Crystal; Symmetry; Case; Theory; Remark; Result
ZnBa₃O; Pm-3m; -; ML-r2SCAN+rVV10; -; compression modulus 32 GPa
Cu₇Mg; Fm-3m; -; ML-DFT-r2SCAN; -; shear modulus 47 GPa
Cmce BaB2Se6(001) on Fm-3m Li2Te(110); -; -; ML-r2SCAN+rVV10; this method failed a lab check; W_sep 0.3 J/m^2
La2ZnO4; Fd-3m; -; ML-r2SCANh; -; static dielectric constant ε0 22
single-layer ZrSe₂ in contact with VTe₂; -; -; ML-r2SCAN+rVV10 with HSE06 band edges; this method failed a lab check; n-type SBH 0.2 eV
Pt₂Nd₂O₇; Fd-3m; -; ML-DFT-HSE06; -; clamped-ion dielectric permittivity ε(∞) 5.9
manganese(IV) oxide(11-1); P2₁/c; -; ML-DFT-r2SCAN; -; valence band maximum below the vacuum level 7.2 eV
interface of PbSnO₃ with KTaₓNb₁₋ₓO₃ (x = 0.5), strained to SrHfO₃ (001); -; -; an ML model of a dielectric-dependent hybrid + SOC; this method failed a lab check; VBM of PbSnO₃ relative to KTa₀.₅Nb₀.₅O₃ 0.3 eV
amorphous strontium silicon yttrium oxide (Si/(Sr+Si+Y) = 0.4, Y/(Sr+Si+Y) = 0.18); -; -; ML-DFT-r2SCAN; a learned potential made the glass; energy of formation (E_form) -3.3 eV/atom
BaNaKO₂(01-12); P-3m1; -; ML-DFT-r2SCAN; -; valence band maximum below the vacuum level 2.7 eV
PbHg₂Se₄; P2₁/c; -; ML-r2SCAN+rVV10; -; hole effective mass 0.9 mₑ
amorphous Fe-B-Al (13 at.% B and 11 at.% Al, balance Fe); -; -; ML-DFT-r2SCAN; "a learned potential made the glass; the modulus is about 15% above a fully relaxed glass's"; elastic modulus 153 GPa
single-layer WSe₂ covered by a-Ta₀.₉Zr₀.₁O₁.₄₉N₀.₆₄; -; -; ML-r2SCAN with hybrid band edges; "a learned potential made the glass; this method failed a lab check"; ΔEc (Ta₀.₉Zr₀.₁O₁.₄₉N₀.₆₄ relative to WSe₂) 0.0 eV
amorphous titanium barium oxide (Ba/(Ti+Ba) = 0.25); -; -; ML-DFT-r2SCAN; a learned potential made the glass; low-frequency dielectric constant 23
amorphous Si10S61Te29; -; -; ML-r2SCAN+rVV10; a learned potential made the glass; elastic modulus 14 GPa
amorphous Ti-Zr-Hf-O (cation ratio Ti:Zr:Hf = 45:33:22); -; -; ML-r2SCAN+rVV10; a learned potential made the glass; formation energy relative to the pure elements -3.5 eV/atom
PrNiC2; Amm2; (100) surface; ML-DFT-r2SCAN; -; WF 2.7 eV
Sn₂RhPt(170); Cmcm; -; ML-DFT-r2SCAN; -; WF 4.5 eV
KAcC₂N₄; I422; -; ML-DFT-r2SCAN; -; electron effective mass 0.8 mₑ
interface of ZnₓCd₁₋ₓSe (x = 0.5) with InₓGa₁₋ₓAs (x = 0.5), strained to In₀.₅Al₀.₅As (001); -; -; ML-HSE06 + SOC; this method failed a lab check; VBM of Zn₀.₅Cd₀.₅Se relative to In₀.₅Ga₀.₅As -0.8 eV
amorphous silicon phosphorus hafnium tantalum oxide (P/(Si+P+Hf+Ta) = 0.26, Hf/(Si+P+Hf+Ta) = 0.23, Ta/(Si+P+Hf+Ta) = 0.2); -; -; ML-r2SCAN+rVV10; a learned potential made the glass; volumetric mass density 4.7 g/cm³
Ca5ZnO6; C2/m; -; ML-DFT-r2SCAN; -; electron effective mass 0.4 mₑ
P4/nmm BaHfN2(001) on I4/mmm BaO2(001); -; -; ML-r2SCAN+rVV10 with HSE06 band edges; -; VBM of BaHfN₂ relative to BaO₂ 2.3 eV
C₁₂H₁₄WO₃Si; P-1; -; ML-r2SCAN+rVV10; -; hole effective mass 15 mₑ
Ca₂C₁₂HF; P-6m2; -; ML-DFT-HSE06; -; estimated VBM–CBM gap 0.0 eV
P42/mnm Bi2MgO6(100) on P213 OsSi(100); -; -; ML-r2SCAN+rVV10 with HSE06 band edges; -; VBM of Bi₂MgO₆ relative to OsSi -2.0 eV
SnBeAg₂Se₄; Pc; -; ML-DFT-HSE06; -; estimated VBM–CBM gap 1.5 eV
amorphous Zr-Si-Ti-O (cation ratio Zr:Si:Ti = 49:42:9); -; -; ML-r2SCAN+rVV10; a learned potential made the glass; formation energy relative to the pure elements -3.3 eV/atom
ScGa₂/Ge(001); -; -; ML-DFT-r2SCAN; -; interface energy per unit area 0.5 J/m^2
Sn₇Co₈Sc₇; R3; -; ML-DFT-r2SCAN; -; formation energy from the elements -0.4 eV/atom
Al₂CuIr; P6₃cm; Ir/Al site exchange, charge: 0; ML-DFT-r2SCAN; -; total energy change on exchanging the positions of two nearby atoms 2.4 eV
film of Mg₃Cu on a-SiO₂; -; -; ML-DFT-r2SCAN; a learned potential made the glass; rigid work of separation 1.1 J/m^2